Properties predicted by machine learning for known or invented materials (not calculations)

At the ML-r2SCAN+rVV10 level, Ca8Sb5Cl in I-4, tetragonal shows a hole effective mass along c of 0.7 m_0.